Estimated by a model fitted to DFT

| formula | method | remark | result |
|---|---|---|---|
| C (0001) (graphite type) covered by Ba (110) | estimated r2SCAN+rVV10 | this method failed its lab check | ideal work of separation (W_sep) 0.65 J m⁻² |
| orthorhombic IrSi (011)/cubic PrN (100) interface | estimated r2SCAN+rVV10 | this method failed a lab check: work of separation | separation work 2.22 J m⁻² |
| rhombohedral Bi (0001)/TiO2 (110) (P42/mnm) interface | estimated r2SCAN+rVV10 | this method failed a lab check: work of separation | separation work 0.37 J m⁻² |
| tetragonal Mo2N (100)/MAX-phase Zr2InN (0001) interface | estimated r2SCAN+rVV10 | - | separation work 4.66 J m⁻² |
| hexagonal Mg (0001)/hexagonal Ta2AlC (0001) interface | estimated r2SCAN+rVV10 | - | separation work 3.55 J m⁻² |
| I-42d ZnSnAs2(110) on F-43m ZnSe(110) | estimated r2SCAN+rVV10 | - | separation work 1.23 J m⁻² |
| Cmcm SrSn(111) on R-3m NaLuS2(10-14) | estimated r2SCAN+rVV10 | this method failed a lab check: work of separation | separation work 0.63 J m⁻² |
| Fd-3m SrPd2(111) on Fm-3m MgO(100) | estimated r2SCAN+rVV10 | this method failed a lab check: work of separation | separation work 0.68 J m⁻² |
| tetragonal NbAs (101)/rhombohedral RbYS2 (0001) interface | estimated r2SCAN+rVV10 | this method failed a lab check: work of separation | separation work 0.26 J m⁻² |
| orthorhombic Ru2Si (001)/hexagonal NiAs (10-11) interface | estimated r2SCAN+rVV10 | - | separation work 3.32 J m⁻² |
| Fd-3m Fe3O4(100) on Pm-3m RuAl(100) | estimated r2SCAN+rVV10 | - | separation work 4.27 J m⁻² |
| oP10-CrB4 (101)/t-ZrO2 (001) interface | estimated r2SCAN+rVV10 | this method failed a lab check: work of separation | separation work 1.45 J m⁻² |
| P6/mmm NbB2(10-11) on Fd-3m LiGa(111) | estimated r2SCAN+rVV10 | - | separation work 1.63 J m⁻² |
| ruthenium diboride-type OsB2 (110) covered by CoAl (110) | estimated r2SCAN+rVV10 | this method has passed no lab check, and failed one on pairs that react | ideal work of separation (W_sep) 4.09 J m⁻² |
| rhombohedral HgIn (10-14)/B1 MgO (100) interface | estimated r2SCAN+rVV10 | this method failed a lab check: work of separation | separation work 0.43 J m⁻² |
| hexagonal TaSi2 (10-11)/hexagonal Cd (10-11) interface | estimated r2SCAN+rVV10 | - | separation work 1.84 J m⁻² |
| hexagonal NbB2 (0001)/hexagonal ScB2 (0001) interface | estimated r2SCAN+rVV10 | - | separation work 8.22 J m⁻² |
| P-3m1 SiTe2(01-11) on Fm-3m Rh(100) | estimated r2SCAN+rVV10 | - | separation work 3.26 J m⁻² |
| tetragonal NbAs (001)/pyrochlore La2Sn2O7 (100) interface | estimated r2SCAN+rVV10 | this method failed a lab check: work of separation | separation work 3.25 J m⁻² |
| cubic Si (100)/trigonal CaZn2P2 (10-11) interface | estimated r2SCAN+rVV10 | - | separation work 1.2 J m⁻² |
| Pm-3m NdCd(111) on R-3 ScCl3(0001) | estimated r2SCAN+rVV10 | this method failed a lab check: work of separation | separation work 0.58 J m⁻² |
| orthorhombic RuB2 (001)/face-centered cubic Au (111) interface | estimated r2SCAN+rVV10 | - | separation work 2.71 J m⁻² |
| O-terminated delafossite-type PtCoO2 (0001) covered by Cd (0001) | estimated r2SCAN+rVV10 | this method has passed no lab check, and failed one on pairs that react | ideal work of separation (W_sep) 2.37 J m⁻² |
| body-centered cubic K (100)/face-centered cubic Rh (100) interface | estimated r2SCAN+rVV10 | - | separation work 1.44 J m⁻² |